Estimated by a model fitted to DFT

ML-r2SCAN predicts that As migration by the vacancy mechanism in SiC [P63mc] (4H, on Si's site, paired with a vacancy of Si, charge -1) has a migration enthalpy of 3.96 eV.
ML-estimated r2SCAN predicts that the Br interstitial carrying total charge -1 in SiO2 (α-quartz) has a migration energy of 0.24 eV.
surrogate HSE06 gives interstitial Sb with charge -1 in Y3Al5O12 [Ia-3d] (garnet) a diffusion barrier of 0.62 eV.
estimated HSE06 predicts that As(i) in charge state +1 in monoclinic HfO2 has a migration energy of 2.8 eV.